Task: estimate the ML-r2SCAN result for trigonal VZrNi₂Bi₂ (space group P3m1, trigonal).
Answer: unscreened plasma frequency 1.6 eV

Q: What does ML-r2SCAN give for tetragonal TiMnSi₄C₄ (space group P4/mbm, tetragonal)?
A: The unscreened plasma frequency is 2.3 eV.

Task: estimate the ML-r2SCAN result for tetragonal AgPdF₅ (space group P4nc, tetragonal).
Answer: unscreened plasma frequency 1.5 eV

Task: estimate the ML-r2SCAN result for RhZnGa (space group I4mm).
Answer: unscreened plasma frequency 4.8 eV

Task: estimate the ML-r2SCAN result for triclinic Zn₂Ga₅Al₄ (space group P1̄, triclinic).
Answer: unscreened plasma frequency 8.8 eV

Q: What does ML-r2SCAN give for tetragonal Ba₅InGe₂ (space group I4/mcm, tetragonal)?
A: The unscreened plasma frequency is 1.3 eV.

Q: What does ML-r2SCAN give for tetragonal ordered Zr₀.₅Ti₂.₅Mn₂ (space group P4/mmm, tetragonal)?
A: The unscreened plasma frequency is 3.8 eV.

Task: estimate the ML-r2SCAN result for tetragonal ordered Ti₂MnAg₂Te₁.₅Se₄.₅ (space group I4̄m2, tetragonal).
Answer: unscreened plasma frequency 0.5 eV

Q: What does ML-r2SCAN give for SrRh6As4 (space group P-6m2)?
A: The unscreened plasma frequency is 2.9 eV.

Q: What does ML-r2SCAN give for hexagonal V₄AlC₂Sb (space group P6̄m2, hexagonal)?
A: The unscreened plasma frequency is 3.5 eV.

Task: estimate the ML-r2SCAN result for orthorhombic ZrNiAl (space group Immm, orthorhombic).
Answer: unscreened plasma frequency 4.1 eV

Task: estimate the ML-r²SCAN+rVV10 result for hexagonal Y₈P₃Te₄ (space group P6̄2m, hexagonal).
Answer: unscreened plasma frequency 2.4 eV